Estimates for ideal, clean interfaces

Crystal; Method; Remark; Result
NaInS2 (10-11) [R-3m]/ZnCO3 (10-14) [R-3c] junction; ML-r²SCAN+rVV10; -; work of separation per unit area 0.39 J/m²
Ni3Ge (110) [Pm-3m]/TiAl3 (001) [I4/mmm] junction; ML-r²SCAN+rVV10; -; work of separation per unit area 4.69 J/m²
TbMg (100) [Pm-3m]/Ti3InN (100) [Pm-3m] junction; ML-r²SCAN+rVV10; -; work of separation per unit area 2.62 J/m²
Im-3m Mo(100) on P42/mnm RuO2(100); ML-r²SCAN+rVV10; -; work of separation per unit area 4.03 J/m²
Ni2B (101) [I4/mcm]/Ca2SiO4 (100) [Pnma] junction; ML-r²SCAN+rVV10; this method failed a lab check: work of separation; work of separation per unit area 1.37 J/m²
Sc5Ge3 (10-10) [P6_3/mcm]/Nb5Se4 (100) [I4/m] junction; ML-r²SCAN+rVV10; -; work of separation per unit area 1.25 J/m²
MoSi2 (101) [I4/mmm]/Y6WO12 (10-11) [R-3] junction; ML-r²SCAN+rVV10; this method failed a lab check: work of separation; work of separation per unit area 2.09 J/m²
Immm K2PtS2(011) on 4H SiC(10-10); ML-r²SCAN+rVV10; -; work of separation per unit area 0.79 J/m²
V2O5 (001) [P2_1/m]/4H SiC (0001)A junction; ML-r²SCAN+rVV10; -; work of separation per unit area 2.17 J/m²
SnF3 (110) [Fm-3m]/CdSe (110) [F-43m] junction; ML-r²SCAN+rVV10; -; work of separation per unit area 0.33 J/m²
CaBr2 (010) [Pnnm]/InS (010) [Pnnm] junction; ML-r²SCAN+rVV10; -; work of separation per unit area 0.5 J/m²
Hf3AlN (001) [Cmcm]/Bi2Te3 (0001) [R-3m] junction; ML-r²SCAN+rVV10; this method failed a lab check: work of separation; work of separation per unit area 1.91 J/m²
Ni3Sn4 (100) [C2/m]/Sm2O2S (0001) [P-3m1] junction; ML-r²SCAN+rVV10; this method failed a lab check: work of separation; work of separation per unit area 1.29 J/m²
F-43m AlAs(100) on Cmce BaB2Se6(001); ML-r²SCAN+rVV10; -; work of separation per unit area 0.48 J/m²
V3Ge (111) [Pm-3n]/Fe (111) [Im-3m] junction; ML-r²SCAN+rVV10; -; work of separation per unit area 5.5 J/m²
Sn (100) on NaTaO3 (001) (orthorhombic perovskite type); ML-r²SCAN+rVV10; this method failed a lab check: a work of adhesion's change between two substrates; interface separation energy 0.49 J/m²
Nb2AlC (0001) [P6_3/mmc]/ScGe (111) [Cmcm] junction; ML-r²SCAN+rVV10; -; work of separation per unit area 3.64 J/m²
Mo2C (010) [Pbcn]/SmSI (0001) [R-3m] junction; ML-r²SCAN+rVV10; this method failed a lab check: work of separation; work of separation per unit area 0.89 J/m²
SmRh (110) [Pm-3m]/LaLuO3 (100) [Pnma] junction; ML-r²SCAN+rVV10; this method failed a lab check: work of separation; work of separation per unit area 1.77 J/m²
CaMg2Sb2 (0001) [P-3m1]/KTbS2 (0001) [R-3m] junction; ML-r²SCAN+rVV10; -; work of separation per unit area 0.27 J/m²
P63/m Ba4Ta2O9(0001) on Fd-3m Mg2GeO4(111); ML-r²SCAN+rVV10; -; work of separation per unit area 0.93 J/m²
Pd2B (101) [Pnnm]/SeO2 (100) [P4_2/mbc] junction; ML-r²SCAN+rVV10; this method failed a lab check: work of separation; work of separation per unit area 0.69 J/m²
Pnnm FeAs2(101) on P63/mmc InGaO3(11-20); ML-r²SCAN+rVV10; -; work of separation per unit area 1.42 J/m²
Fddd TiSi2(010) on Cmcm ScSi(111); ML-r²SCAN+rVV10; -; work of separation per unit area 2.22 J/m²